Estimates, from a fitted model

For each compound: ML-estimated room-temperature thermal conductivity [W/(m K)]; ML-estimated Debye temperature Θ_D [kelvins]; ML-estimated Vickers hardness [GPa]
ScI3: 1.2, 130, 1.03
Sb3Pt: 5.4, 240, 4.69
AuBiMg: 12, 160, 1.85
Na3SrTb5O10: 1.7, 400, 6.6
Sb4Te3Pt3: 2.8, 240, 5.5
GaSbSe4: 1.4, 180, 1.63
CdBe2Se3: 3.4, 300, 2.59
Cu3NbS3.85Te0.15: 3.5, 290, 3.44
Y2Se2Te: 2.3, 220, 2.37
Al0.85In0.15As: 14, 360, 5.4
AsH2SCsF10: 0.65, 170, 1.00
TlGa5O8: 3.5, 400, 7.2
InCl2: 1.2, 140, 0.64
CrGeSb3: 5.3, 230, 3.05
La1.91Sr0.09CuO4: 3.2, 410, 6.8
NiBaGe3: 27, 310, 4.04
LiNd5O8: 1.7, 380, 7.4
Ge2Mn3Te6: 1.6, 160, 1.61
CsCBr5: 0.55, 100, 0.55
Cu3NbIr3.9Se0.1: 28, 320, 5.4
MgLu2BaK2S6: 1.7, 260, 2.41
TiCoP: 11, 620, 9.1
RbTe2As: 0.79, 150, 0.88
Bi6Se7: 0.9, 160, 1.00
La1.8Sb3Ru2.2: 4.7, 260, 4.41
P4/nmm RbBaAs: 0.9, 150, 1.30
Cmc21 Ca2ZnP2: 3.0, 400, 5.3
P-43n K4SiSe4: 0.79, 180, 0.83
Ge2Pb3I10O26: 1.2, 220, 3.53
Cd4Si3S10: 1.4, 260, 2.47
Ca1.72Hf2.28As3: 5.8, 280, 5.9
Al2BaGeSe6: 0.69, 220, 4.07